Values estimated by a neural network for possibly hypothetical materials (not calculations)

With ML-RPBE, we obtain for the (10-11) surface of InTe6Ir3Pt [P63/mmc] an adsorption energy of S by RPBE of -0.34 eV.
Calculations on the a-ZrO$_{2}$/crystalline V$_{3}$ScN$_{4}$ interface with ML-r2SCAN (remark: a learned potential made the glass; this method failed a lab check) yield an effective work function of 3.76 eV.
With ML-r²SCAN+rVV10, we obtain for AlBiSr$_{2}$Se$_{5}$ [Cmc2$_{1}$, orthorhombic] (T = 300 K) an isotopically pure lattice thermal conductivity of 1.19 W/(m K).
With ML-r2SCAN, we obtain for Cu$_{2}$YP$_{2}$ [Cmcm, orthorhombic] a plasma frequency of 4.39 eV.
Calculations on amorphous Si52Na42B6 oxide with ML-r²SCAN with HSE06's shift (remark: a learned potential made the glass; this method failed a lab check) yield an estimated Tauc gap of 5.66 eV.
With ML-r²SCAN+rVV10, we obtain for SO$_{2}$ in bilayer form (remark: this method failed a lab check) a work of separation of 0.193 J/m².
Calculations on NbLiF$_{4}$ [P2$_{1}$/c, monoclinic] with ML-r2SCAN yield a hole mass of 10.0 m_e.
With ML-r²SCAN+rVV10 with HSE06 band edges, we obtain for Al(001) on a PbWO$_{4}$(001) (scheelite type) substrate an electron barrier of 0.94 eV.
With ML-r2SCAN, we obtain for an amorphous SiO$_{2}$/HfO$_{2}$ stack with an oxide layer whose cations are 75% praseodymium and 25% samarium (remark: a learned potential made the glass; this method failed a lab check; the HfO2 is largely crystalline) a threshold shift of -0.589 V.
Calculations on Mo$_{2}$PdO$_{7}$ [C2/c, monoclinic] with ML-r²SCAN+rVV10 yield an estimated band gap of 0.77 eV.
Calculations on the (101) surface of K3GaF6 [Pnnm] with ML-r²SCAN+rVV10 yield a surface energy of 0.46 J/m².
With ML-r2SCAN, we obtain for FeMg on amorphous Al2O3 (remark: a learned potential made the glass; this method failed a lab check) an effective work function of 3.37 eV.